To the reader: each result here is what a machine-learned model estimates the named functional would give, not a calculation or measurement. Some random noise has been added.

Q: What is the estimated HSE06 binding energy (positive = bound) for neutral pair from neutral constituents for Cl_{As}–Zr_{i} in cubic BAs (F-43m, cubic)? A: 2.1 eV.
Within the estimated HSE06 approximation, the binding energy (positive if they attract) (between neutral defects) for a V<sub>In</sub>-W<sub>i</sub> pair in zinc-blende InP takes the value 4.70 eV.
In the estimated HSE06 description of Ca on W's site next to interstitial Pd in 2H-WSe2 (P63/mmc), the binding energy of the complex for neutral defects (positive if bound) is about 1.9 eV.
The pairing energy for neutral pair from neutral constituents (energy cost of separating the pair) for interstitial Fe next to interstitial Nb in ZnTe (F-43m), according to estimated HSE06, is 2.07 eV.
Turning to a pair made of a Mg dopant on a Zn site and a Bi dopant on a Se site in cubic ZnSe, the estimated HSE06 binding energy of the complex (neutral pair from neutral constituents, energy cost of separating the pair) amounts to -0.1 eV.
